Learned estimates of DFT results for materials that may not exist (not calculations)

ML-r2SCAN+rVV10 predicts that orthorhombic Na2AgSb (Cmcm, no. 63) (remark: without LO-TO splitting) has a top optical phonon of 212 cm-1.
ML-r2SCAN+rVV10 gives orthorhombic NbI2Br2 (Immm, no. 71) (remark: without LO-TO splitting) a top optical phonon of 255 cm-1.
ML-r2SCAN gives ZnH4PbC8O6 (I4) (remark: without LO-TO splitting) a top optical phonon of 3130 cm-1.
ML-r2SCAN gives NdPt3B (Pm-3m) (remark: without LO-TO splitting) a top optical phonon of 491 cm-1.